Estimated by a model fitted to DFT

- wurtzite AlN in P63mc, nearest-neighbour configuration of one Ga atom in place of a host Al atom and substitutional As on the N site: ML-estimated HSE06 complex binding energy, As_N(0) + Ga_Al(0) → As_N–Ga_Al(0) 0.14 eV